Machine-learning estimates, not calculations

When Sb₂Se₃ (101) with a SrHCl (001) overlayer is calculated with ML-predicted r2SCAN+rVV10, the work of separation W_sep is 0.21 J m-2.
We ran ML-predicted r2SCAN+rVV10 on body-centered cubic W (110) with a LaMg₃ (110) overlayer and found that its work of separation W_sep is 3.03 J m-2.
We ran ML-predicted r2SCAN+rVV10 on TbVO₄ (110) with a Xe (100) overlayer and found that its work of separation W_sep is 0.17 J m-2.
We ran ML-predicted r2SCAN+rVV10 on Mo₃B₂ (100) with a PdGa (100) overlayer and found that its work of separation W_sep is 3.24 J m-2.